{"compound": "rhombohedral AlCuLa2O6", "space_group": "R-3, rhombohedral", "method": "ML-DFT-HSE06", "high-frequency dielectric constant ε_∞": 5.86}